- BaHf0.25Sn0.75O3/AgTaO3 heterojunction on BaHf0.25Sn0.75O3(001): an ML model of a dielectric-dependent hybrid + spin-orbit coupling (remark: this method failed a lab check) conduction band lineup (second layer measured from the first layer) -0.4 eV
- K0.5Na0.5Ta0.75Sb0.25O3/Ba0.5Sr0.5Zr0.75Sn0.25O3 heterojunction on La0.5Y0.5AlO3(001): an ML model of a dielectric-dependent hybrid + spin-orbit coupling (remark: this method failed a lab check) conduction band lineup (second layer measured from the first layer) 1.7 eV
- KSbO3/K0.5Na0.5TaO3 heterojunction on KNbO3(001): an ML model of a dielectric-dependent hybrid + spin-orbit coupling (remark: this method failed a lab check) conduction band lineup (second layer measured from the first layer) 2.7 eV
- SrHf0.5Ti0.5O3/Ba0.5Sr0.5Zr0.25Hf0.75O3 heterojunction on YScO3(001): an ML model of a dielectric-dependent hybrid + spin-orbit coupling (remark: this method failed a lab check) conduction band lineup (second layer measured from the first layer) 0.8 eV
- KTaO3/CaSn0.5Ge0.5O3 heterojunction on LaGaO3(001): an ML model of a dielectric-dependent hybrid + spin-orbit coupling (remark: this method failed a lab check) conduction band lineup (second layer measured from the first layer) 0.6 eV
- K0.5Ag0.5NbO3/SrSn0.75Ti0.25O3 heterojunction on SrZr0.25Ti0.75O3(001): an ML model of a dielectric-dependent hybrid + spin-orbit coupling (remark: this method failed a lab check) conduction band lineup (second layer measured from the first layer) 1.8 eV
- K0.5Ag0.5Nb0.75Sb0.25O3/CaHf0.25Ti0.75O3 heterojunction on SrTiO3(001): an ML model of a dielectric-dependent hybrid + spin-orbit coupling (remark: this method failed a lab check) conduction band lineup (second layer measured from the first layer) 0.9 eV
- K0.5Ag0.5NbO3/K0.5Na0.5SbO3 heterojunction on BaSn0.5Ti0.5O3(001): an ML model of a dielectric-dependent hybrid + spin-orbit coupling (remark: this method failed a lab check) conduction band lineup (second layer measured from the first layer) -1.4 eV
- KTa0.5Nb0.5O3/SrHf0.5Sn0.5O3 on SrTiO3(001): an ML model of a dielectric-dependent hybrid + spin-orbit coupling (remark: this method failed a lab check) conduction band lineup (second layer measured from the first layer) 3.2 eV
- β-Ga2O3/β-Al0.25In0.5Ga1.25O3 heterojunction on β-Al0.25In0.5Ga1.25O3(−201): an ML model of a dielectric-dependent hybrid + spin-orbit coupling (remark: this method failed a lab check) conduction band lineup (second layer measured from the first layer) 0.2 eV
- β-Al1.25In0.25Ga0.5O3/β-Al1.5Ga0.5O3 on β-Ga2O3(001): an ML model of a dielectric-dependent hybrid + spin-orbit coupling (remark: this method failed a lab check) conduction band lineup (second layer measured from the first layer) 0.6 eV
- β-Al0.75In0.25GaO3/β-Al0.5In0.5GaO3 heterojunction on β-Al0.25Ga1.75O3(001): an ML model of a dielectric-dependent hybrid + spin-orbit coupling (remark: this method failed a lab check) conduction band lineup (second layer measured from the first layer) -0.5 eV
- Sr0.5Ca0.5SnO3/PbTiO3 heterojunction on CaSn0.5Ti0.5O3(001): an ML model of a dielectric-dependent hybrid + spin-orbit coupling (remark: this method failed a lab check) conduction band lineup (second layer measured from the first layer) -0.7 eV
- PbTiO3/La0.5Bi0.5AlO3 heterojunction on KTaO3(001): an ML model of a dielectric-dependent hybrid + spin-orbit coupling (remark: this method failed a lab check) conduction band lineup (second layer measured from the first layer) 0.9 eV
- SrGeO3/NaSbO3 heterojunction on GdScO3(001): an ML model of a dielectric-dependent hybrid + spin-orbit coupling (remark: this method failed a lab check) conduction band lineup (second layer measured from the first layer) 0.0 eV
- La0.5Y0.5InO3/Sr0.5Pb0.5ZrO3 heterojunction on KNbO3(001): an ML model of a dielectric-dependent hybrid + spin-orbit coupling (remark: this method failed a lab check) conduction band lineup (second layer measured from the first layer) -0.1 eV
- β-Al1.25In0.5Ga0.25O3/β-Al0.75Ga1.25O3 heterojunction on β-Al1.5In0.5O3(001): an ML model of a dielectric-dependent hybrid + spin-orbit coupling (remark: this method failed a lab check) conduction band lineup (second layer measured from the first layer) 0.2 eV
- NaTaO3/LaAl0.25Sc0.75O3 on KNbO3(001): an ML model of a dielectric-dependent hybrid + spin-orbit coupling (remark: this method failed a lab check) conduction band lineup (second layer measured from the first layer) 2.3 eV
- β-In0.25Ga1.75O3/β-Al0.75Ga1.25O3 heterojunction on β-Al0.25In0.25Ga1.5O3(001): an ML model of a dielectric-dependent hybrid + spin-orbit coupling (remark: this method failed a lab check) conduction band lineup (second layer measured from the first layer) 0.7 eV
- YScO3/Ca0.5Pb0.5SnO3 on LSAT(001): an ML model of a dielectric-dependent hybrid + spin-orbit coupling (remark: this method failed a lab check) conduction band lineup (second layer measured from the first layer) -2.6 eV
- β-Al1.25In0.25Ga0.5O3/β-Al1.5In0.5O3 on β-AlGaO3(−201): an ML model of a dielectric-dependent hybrid + spin-orbit coupling (remark: this method failed a lab check) conduction band lineup (second layer measured from the first layer) 0.2 eV
- β-Al1.5Ga0.5O3/β-In0.25Ga1.75O3 heterojunction on β-Al0.5In0.25Ga1.25O3(010): an ML model of a dielectric-dependent hybrid + spin-orbit coupling (remark: this method failed a lab check) conduction band lineup (second layer measured from the first layer) -1.7 eV
- β-In0.5Ga1.5O3/β-In0.25Ga1.75O3 heterojunction on β-Ga2O3(001): an ML model of a dielectric-dependent hybrid + spin-orbit coupling (remark: this method failed a lab check) conduction band lineup (second layer measured from the first layer) 0.2 eV
- YScO3/PbTi0.5Ge0.5O3 heterojunction on CaZr0.5Ti0.5O3(001): an ML model of a dielectric-dependent hybrid + spin-orbit coupling (remark: this method failed a lab check) conduction band lineup (second layer measured from the first layer) -2.5 eV